Machine-learning estimates, not calculations

compound, space group, case, theory, migration barrier [eV]
Y2O3, Ia-3, "Cu migration by the vacancy mechanism, bixbyite, on Y's site, paired with a vacancy of Y, charge -5", surrogate r2SCAN meta-GGA, 2.17
N2OSi2, No. 36, "Pt_i diffusion, orthorhombic, +2 charge state", ML-estimated r2SCAN meta-GGA, 0.87
SZn, No. 216, "Co_i diffusion, zinc-blende, +1 charge state", ML-estimated r2SCAN meta-GGA, 0.53
MgO, Fm-3m, "Sc migration by the interstitial mechanism, rock-salt, charge +1", estimated r2SCAN meta-GGA, 1.63
Ge, -, "migration of the Mn_Ge–Vac_Ge pair, +1 charge state", ML-r2SCAN meta-GGA, 1.11
OSn, No. 129, "Sb_i diffusion, tetragonal, +3 charge state", estimated HSE06 hybrid DFT, 1
In2O3, No. 206, "Co_i diffusion, bixbyite, +1 charge state", ML-r2SCAN meta-GGA, 0.87
O2Ti, No. 136, "migration of the I_O–Vac_O pair, rutile, +3 charge state", estimated r2SCAN meta-GGA, 2.09
La2O3, P-3m1, "Pt migration by the interstitial mechanism, hexagonal, charge +1", ML-HSE06 hybrid DFT, 1.14
Al2O3, No. 12, "Au_i diffusion, θ-phase, +3 charge state", ML-r2SCAN meta-GGA, 1.17
Si3N4, P63/m, "Au migration by the interstitial mechanism, β-phase, charge 0", ML-estimated HSE06 hybrid DFT, 0.23
C, No. 227, "Be_i diffusion, diamond-cubic, +2 charge state", ML-estimated HSE06 hybrid DFT, 1.39
SiC, P63mc, "N migration by the interstitial mechanism, 4H, charge -2", ML-r2SCAN meta-GGA, 2.25
Ir, -, migration of the Sc_Ir–Vac_Ir pair, ML-estimated r2SCAN meta-GGA, 2.47
AlN, -, "migration of the Te_N–Vac_N pair, -2 charge state", ML-estimated HSE06 hybrid DFT, 5.11
O2Sn, No. 136, "Ti_i diffusion, rutile, +2 charge state", surrogate r2SCAN meta-GGA, 1.03